To the reader: each result here is what a machine-learned model estimates the named functional would give, not a calculation or measurement. Some random noise has been added.

In surrogate HSE06, the interstitial binding energy (relative to the existing neutral cluster and a distant neutral interstitial, positive if bound) associated with an interstitial Ni atom added to the vacancy-dopant cluster Sb2V in Si (Fd-3m) is 3.04 eV.
The value we adopt for the surrogate HSE06 pair binding energy of the nearest-neighbour configuration of the Be_Si substitutional defect and substitutional Cu on the Si site in SiGe (remark: all defects neutral) is about 0.50 eV.
We report the surrogate HSE06 incremental binding energy (separate cluster and interstitial minus the combined complex, all neutral) for the N interstitial trapped by the dopant-decorated vacancy N2V in Ge (Fd-3m) as about 2.44 eV.
Surrogate HSE06 puts the pair stabilization energy (energy saved by combining two neutral defects into a neutral complex) for silicon containing substitutional Ni on the Si site and the Ge_Si substitutional defect as nearest neighbours at about 0.2 eV.
In the surrogate HSE06 description of one Fe atom in place of a host Si atom in the first coordination shell of In substituting for Si in SiGe, ordered as zinc blende (the real alloy is random), the pair binding energy (energy of the isolated neutral defects minus that of the neutral pair) is 0.4 eV.
The neutral-pair binding energy obtained with surrogate HSE06 for the 1NN complex of an interstitial vanadium atom with Ru on a host lattice site in silicon is 2.0 eV.
The surrogate HSE06 pair binding energy (neutral charge states, negative if unbound) for Ni on the Si sublattice as a nearest neighbour of one Cu atom in an interstitial position in SiGe is about 1.9 eV.
The surrogate HSE06 prediction for the incremental interstitial binding energy of germanium containing an extra Nb atom between lattice sites attached to a monovacancy with four Sn substituted in its first shell (remark: all defects neutral) is about 2.2 eV.
At the surrogate HSE06 level, the pair binding energy (energy of the isolated neutral defects minus that of the neutral pair) for the Co_Ge substitutional defect directly beside Mn substituting for Ge in germanium is about 1.1 eV.
